Estimated by a model fitted to DFT

estimated r2SCAN+rVV10 predicts that Fd-3m LuRh2(100) on Fm-3m Cs2TeBr6(100) (remark: this method failed a lab check: work of separation) has a W_sep of 0.6 J/m2.

estimated r2SCAN+rVV10 predicts that F-43m ScNiBi(110) on I-43m Li3NbO4(110) has a W_sep of 0.8 J/m2.

estimated r2SCAN+rVV10 gives the ZrH2 (101)/Li (111) interface a W_sep of 1.4 J/m2.

estimated r2SCAN+rVV10 predicts that the HfTe2 (0001)/Pt3Ge2 (100) interface has a W_sep of 1.2 J/m2.

estimated r2SCAN+rVV10 predicts that the fcc Co (111)/V6C5 (0001) interface has a W_sep of 5 J/m2.

estimated r2SCAN+rVV10 predicts that the HfN (100)/NbSi2 (10-10) interface has a W_sep of 2.7 J/m2.

estimated r2SCAN+rVV10 gives the Sc5Ge3 (10-11)/HfTe3 (001) interface a W_sep of 1.5 J/m2.

estimated r2SCAN+rVV10 predicts that the Na (100)/ZrMo2 (110) interface has a W_sep of 1.4 J/m2.